Values estimated by a neural network for known or invented materials (not simulated directly):

[ML-r2SCAN+rVV10] MnCd3Sb2Pb6S13 [No. 166]: ZPE = 25.3 meV atom⁻¹
[ML-r2SCAN+rVV10] SiSe [No. 93]: ZPE = 44.1 meV atom⁻¹
[ML-r2SCAN+U] Sr2SiO4 [No. 62]: ZPE = 70.4 meV atom⁻¹
[ML-DFT (r2SCAN)] Cs2AgPO4 [No. 36]: ZPE = 61.1 meV atom⁻¹
[ML-r2SCAN+U] CeScO3 [No. 62]: ZPE = 57.6 meV atom⁻¹
[ML-r2SCAN+rVV10] Cs3AgTe2 [R-3c]: ZPE = 12.7 meV atom⁻¹
[ML-DFT (r2SCAN)] YPtSb [F-43m]: ZPE = 23.9 meV atom⁻¹
[ML-r2SCAN+U] In2AlLuO6 [No. 146]: ZPE = 66.4 meV atom⁻¹
[ML-r2SCAN+U] In2CrPO6 [R3]: ZPE = 75 meV atom⁻¹
[ML-r2SCAN+rVV10] ordered Zr0.5Ti0.5In3 [No. 6]: ZPE = 22.7 meV atom⁻¹
[ML-DFT (r2SCAN)] Zn23Cr7HfGeN32 [No. 8]: ZPE = 71.0 meV atom⁻¹
[ML-DFT (r2SCAN)] LiSmAs4S12 [No. 15]: ZPE = 41.4 meV atom⁻¹